Approximate values from a learned model for possibly hypothetical materials (not simulated directly):

crystal	functional	rigid work of separation [J/m²]
1L-α-In$_2$Se$_3$ (octahedral In down)/Hf(0001)	ML-r2SCAN+rVV10	6.13
monolayer WSSe (S side down) on Ta(111)	ML-r2SCAN+rVV10	2.24
1L-SnS$_2$/In(001)	ML-r2SCAN+rVV10	0.86
1L-BiOCl/Pb(110)	ML-r2SCAN+rVV10	0.28
1L-MoSi$_2$N$_4$/Sc(10$\bar{1}$0)	ML-r2SCAN+rVV10	0.48
1L-GeS/Ti(11$\bar{2}$0)	ML-r2SCAN+rVV10	6.35
1L-WSi$_2$N$_4$/Os(0001)	ML-r2SCAN+rVV10	0.45
1L-Sb$_2$Te$_3$/Td-WTe$_2$	ML-r2SCAN+rVV10	0.26
1L-BiOCl/TiS$_2$	ML-r2SCAN+rVV10	0.22
1L-SnS/Mo(110)	ML-r2SCAN+rVV10	3.93
monolayer α-In2Se3 (tetrahedral In down) on HfSiS	ML-r2SCAN+rVV10	0.29
1L-antimonene/Ru(10$\bar{1}$1)	ML-r2SCAN+rVV10	2.75
1L-GaTe/HfN(100)	ML-r2SCAN+rVV10	1.22
monolayer WS2 on Ag(111)	ML-r2SCAN+rVV10	0.63
1L-WSi$_2$N$_4$/V(110)	ML-r2SCAN+rVV10	1.09
1L-MoSi$_2$N$_4$/Td-MoTe$_2$	ML-r2SCAN+rVV10	0.27
1L-α-In$_2$Se$_3$ (tetrahedral In down)/Sc(10$\bar{1}$0)	ML-r2SCAN+rVV10	6.47
1L-Bi$_2$Se$_3$/Sn(100)	ML-r2SCAN+rVV10	0.40
monolayer PtS2 on TiC(100)	ML-r2SCAN+rVV10	0.69
monolayer PtS2 on NiSi2(111)	ML-r2SCAN+rVV10	0.73
monolayer GaS on VTe2	ML-r2SCAN+rVV10	0.25
1L-PtS$_2$/Fe(110)	ML-r2SCAN+rVV10	2.03
1L-WSe$_2$/ZrSiS	ML-r2SCAN+rVV10	0.31
1L-MoSe$_2$/Zr(0001)	ML-r2SCAN+rVV10	2.21
1L-HfSe$_2$/ZrSiS	ML-r2SCAN+rVV10	0.27
monolayer PdS2 on Ta(111)	ML-r2SCAN+rVV10	7.24
1L-MoSSe (S side down)/Sb(0001)	ML-r2SCAN+rVV10	0.26
monolayer SnS on Ir(110)	ML-r2SCAN+rVV10	3.60
monolayer MoSSe (Se side down) on Sc(10-10)	ML-r2SCAN+rVV10	2.56
1L-ZrS$_3$/TiN(100)	ML-r2SCAN+rVV10	1.31
monolayer GaSe on Rh(111)	ML-r2SCAN+rVV10	1.15
1L-MoSi$_2$N$_4$/Sb(0001)	ML-r2SCAN+rVV10	0.24